Estimated by a model fitted to DFT

m-HfO2, copper–vacancy defect pair (Cu_i–V_Hf)
functional: ML-estimated DFT-HSE06
remark: shallow levels aren't counted
trap depth Ec − Et (+2/+1): 4.75 eV

B3 AlAs, chlorine–carbon defect pair (Cl_i–C_As)
functional: estimated DFT-HSE06
remark: shallow levels aren't counted
trap depth Ec − Et (0/-2): 0.3 eV

C-type Sc2O3, chlorine–gallium defect pair (Cl_i–Ga_Sc)
functional: estimated DFT-HSE06
remark: shallow levels aren't counted
trap depth Ec − Et (+1/0): 2.69 eV

zinc-blende InP, nickel–molybdenum defect pair (Ni_i–Mo_In)
functional: ML-DFT-HSE06
remark: shallow levels aren't counted
trap depth Ec − Et (+1/0): 0.33 eV

monoclinic ZrO2, tungsten–magnesium defect pair (W_Zr–Mg_Zr)
functional: ML-DFT-HSE06
remark: shallow levels aren't counted
trap depth Ec − Et (-2/-3): 0.05 eV

sapphire (Al2O3), tantalum–arsenic defect pair (Ta_Al–As_O)
functional: estimated DFT-HSE06
remark: shallow levels aren't counted
trap depth Ec − Et (+6/+5): 8.11 eV

periclase (MgO), chlorine–antimony defect pair (Cl_i–Sb_Mg)
functional: surrogate DFT-HSE06
remark: shallow levels aren't counted
trap depth Ec − Et (+1/0): 2.64 eV

bixbyite In2O3 [Ia-3], N on O's site next to interstitial Fe
functional: ML-DFT-HSE06
remark: shallow levels aren't counted
trap depth Ec − Et (+2/+1): 1.13 eV

rutile TiO2 [P42/mnm], F on O's site next to Sn on Ti's site
functional: ML-DFT-HSE06
remark: shallow levels aren't counted
trap depth Ec − Et (+1/0): 0.34 eV

α-quartz SiO2, potassium–cadmium defect pair (K_Si–Cd_Si)
functional: ML-predicted DFT-HSE06
remark: shallow levels aren't counted
trap depth Ec − Et (-4/-5): 3 eV

zircon-type ZrSiO4, nitrogen–scandium defect pair (N_i–Sc_Si)
functional: estimated DFT-HSE06
remark: shallow levels aren't counted
trap depth Ec − Et (+2/+1): 5.17 eV

beta-Si3N4, tellurium–magnesium defect pair (Te_N–Mg_Si)
functional: ML-estimated DFT-HSE06
remark: shallow levels aren't counted
trap depth Ec − Et (+3/+2): 5.08 eV

diamond cubic Si [Fd-3m], silicon–silicon defect pair (Si_i–Si_i)
functional: surrogate DFT-HSE06
remark: shallow levels aren't counted
trap depth Ec − Et (+1/0): 0.77 eV

bromellite (BeO), titanium–scandium defect pair (Ti_Be–Sc_Be)
functional: ML-DFT-HSE06
remark: shallow levels aren't counted
trap depth Ec − Et (0/-1): 2.13 eV

2H-WSe2, calcium–barium defect pair (Ca_W–Ba_W)
functional: surrogate DFT-HSE06
remark: shallow levels aren't counted
trap depth Ec − Et (-2/-3): 0.1 eV

ZnTe [F-43m], chlorine–arsenic defect pair (Cl_Te–As_Te)
functional: estimated DFT-HSE06
remark: shallow levels aren't counted
trap depth Ec − Et (0/-2): 0.21 eV

cubic BAs [F-43m], tungsten–fluorine defect pair (W_B–F_As)
functional: surrogate DFT-HSE06
remark: shallow levels aren't counted
trap depth Ec − Et (+2/+1): 1.72 eV

wurtzite ZnO [P63mc], interstitial H next to interstitial Mn
functional: estimated DFT-HSE06
remark: shallow levels aren't counted
trap depth Ec − Et (+4/+3): 2.32 eV

w-AlN, lanthanum–hafnium defect pair (La_Al–Hf_Al)
functional: ML-predicted DFT-HSE06
remark: shallow levels aren't counted
trap depth Ec − Et (0/-1): 0.38 eV

C [Fd-3m], N on C's site next to interstitial Ni
functional: surrogate DFT-HSE06
remark: shallow levels aren't counted
trap depth Ec − Et (+1/0): 3.06 eV

h-BN, yttrium–aluminum defect pair (Y_B–Al_B)
functional: ML-estimated DFT-HSE06
remark: shallow levels aren't counted
trap depth Ec − Et (0/-1): 0.8 eV

α-quartz GeO2 [P3121], cobalt–vacancy defect pair (Co_i–V_Ge)
functional: estimated DFT-HSE06
remark: shallow levels aren't counted
trap depth Ec − Et (+1/0): 2.6 eV

cubic ZnSe, vacancy–silicon defect pair (V_Zn–Si_Zn)
functional: estimated DFT-HSE06
remark: shallow levels aren't counted
trap depth Ec − Et (+2/+1): 2.36 eV